Estimates, from a fitted model

Each compound, then its ML-estimated total thermal conductivity [W m⁻¹ K⁻¹]
LaRbGeS4 is 1.05
Sr4ErB3O10 is 1.56
Cr2In3As5 is 3.01
GdYb3S6 is 1.34
AuI2 is 1.08
Zr0.66Ti0.34CoSb is 12.3
PbCa7O12 is 2.40
InHg3Te2 is 0.52
SrGeGa2Se6 is 0.70
Ba5Zr2N6 is 1.61
Hg3K2GeSeS4 is 0.396
Li6Ca3B4O12 [P-1] is 3.90
K4SrP2S8 [Ibam] is 0.87
ZrTe0.4Se0.6 is 4.29
LaAsS is 2.07
Tl2GeS3 is 0.56
NaNdFeW0.92Ta0.08O6 is 2.12
RbLuMo2O8 is 2.35
Tb3Br5O12 is 1.75
InNa2P2 is 2.13
AgNaSe is 0.78
Cu3NbS3.94Se0.06 is 3.84
WSn2Te3O13 is 1.70
NbCu3Se1.02S2.98 is 2.97
PtN2S2O8F2 is 1.86
Ag3RbCl4 is 0.330
ZnGeSb2 is 7.4
CsPb2Cl4.8Br0.2 is 0.324
Li3SiF7 [P4/mbm] is 2.42
Se2As2S9Mo4 is 9.8
LiY0.2Lu0.8F4 is 3.81
GeS0.2Te0.8 is 1.03